Surrogate-model predictions

[surrogate HSE] bixbyite indium oxide in Ia-3, Be-on-In substitution paired with a Hf-on-In substitution (Be_In–Hf_In) (remark: shallow levels aren't counted): (0/+) charge transition level above the VBM = 0.82 eV
[ML-predicted HSE] AlN (aluminum nitride), Hf-on-Al substitution paired with interstitial Al (Hf_Al–Al_i) (remark: shallow levels aren't counted): (2−/−) charge transition level above the VBM = 5.54 eV
[ML-HSE] alpha-quartz silica, Mg-on-Si substitution paired with an interstitial Fe atom (Mg_Si–Fe_i): complex binding energy (positive if bound) for Mg_Si^0 + Fe_i^+ -> (Mg_Si–Fe_i)^+ = 3.48 eV
[ML-estimated HSE] beta-silicon nitride, Sn-on-Si substitution paired with an Y-on-Si substitution (Sn_Si–Y_Si) (remark: shallow levels aren't counted): (0/+) charge transition level above the VBM = 0.28 eV
[ML-predicted HSE] C in Fd-3m, Bi on C's site next to interstitial N: complex binding energy (positive if bound) for Bi_C^+ + N_i^+ -> (Bi_C–N_i)^2+ = -0.07 eV
[ML-estimated r²SCAN] tetragonal tin monoxide in P4/nmm, Hf diffusing interstitially, doubly positive: migration barrier = 1.38 eV
[estimated HSE] hexagonal lanthanum oxide, Sc-on-La substitution paired with an interstitial Na atom (Sc_La–Na_i) (remark: shallow levels aren't counted): (−/0) charge transition level above the VBM = 5.17 eV
[ML-estimated HSE] monoclinic HfO2 in P21/c, Sc on Hf's site next to Se on O's site: complex binding energy (positive if bound) for Fermi energy at mid-gap = 0.31 eV
[ML-predicted HSE] ZnO (zinc oxide), Ca-on-Zn substitution paired with a Hf-on-Zn substitution (Ca_Zn–Hf_Zn): complex binding energy (positive if bound) for neutral pair from neutral constituents = 0.11 eV
[ML-HSE] zinc blende Si0.5Ge0.5 in F-43m, B-on-Ge substitution paired with an O-on-Si substitution (B_Ge–O_Si), ordered alloy structure (remark: shallow levels aren't counted): (−/0) charge transition level above the VBM = 0.75 eV
[surrogate r²SCAN] Al2O3 in C2/m, F migration by the interstitial mechanism, θ-phase, charge +1: migration barrier = 1.33 eV
[ML-estimated HSE] Cu2O (cuprous oxide) in Pn-3m, Na-on-Cu substitution paired with an interstitial C atom (Na_Cu–C_i): complex binding energy (positive if bound) for neutral pair from neutral constituents = 0.46 eV
[ML-estimated HSE] molybdenite (molybdenum disulfide) in P6_3/mmc, Nb-on-Mo substitution paired with an Y-on-Mo substitution (Nb_Mo–Y_Mo): complex binding energy (positive if bound) for Nb_Mo^- + Y_Mo^2- -> (Nb_Mo–Y_Mo)^3- = -0.87 eV
[ML-r²SCAN] SiC in P63mc, Na migration by the vacancy mechanism, 4H, on Si's site, paired with a vacancy of Si, charge +1: migration barrier = 4.44 eV
[estimated HSE] rutile germanium dioxide in P4_2/mnm, Ga diffusing interstitially, triply positive: migration barrier = 0.27 eV
[estimated HSE] InP (indium phosphide), Mn-on-In substitution paired with a Sr-on-In substitution (Mn_In–Sr_In): complex binding energy (positive if bound) for Mn_In^- + Sr_In^- -> (Mn_In–Sr_In)^2- = -0.15 eV
[ML-estimated HSE] 2H-tungsten disulfide in P6_3/mmc, P-on-S substitution paired with a Sc-on-W substitution (P_S–Sc_W): complex binding energy (positive if bound) for P_S^- + Sc_W^2- -> (P_S–Sc_W)^3- = -1.18 eV
[ML-predicted HSE] cubic boron nitride, complex of Zn replacing B and interstitial B (remark: shallow levels aren't counted): (0/+) charge transition level below the CBM = 5.28 eV
[ML-r²SCAN] C54 titanium disilicide in Fddd, Si-vacancy-assisted migration of Si-site Bi: migration barrier = 1.38 eV
[ML-HSE] monoclinic gallium oxide, Mo-on-Ga substitution paired with a Se-on-O substitution (Mo_Ga–Se_O): complex binding energy (positive if bound) for Mo_Ga^0 + Se_O^0 -> (Mo_Ga–Se_O)^0 = 0.16 eV
[surrogate HSE] ZrSiO4 (zirconium silicate) in I4_1/amd, Be-on-Zr substitution paired with an interstitial vanadium atom (remark: shallow levels aren't counted): (+/2+) charge transition level above the VBM = 0.29 eV
[estimated r²SCAN] bixbyite yttrium oxide in Ia-3, Ge diffusing interstitially, doubly positive: migration barrier = 1.44 eV
[ML-predicted HSE] GaAs (gallium arsenide), B-on-Ga substitution paired with a Ti-on-Ga substitution (B_Ga–Ti_Ga) (remark: shallow levels aren't counted): (0/+) charge transition level above the VBM = 0.61 eV
[ML-HSE] tetragonal SrTiO3 in I4/mcm, Ga on Sr's site next to Mg on Ti's site (remark: shallow levels aren't counted): (−/+) charge transition level above the VBM = 0.8 eV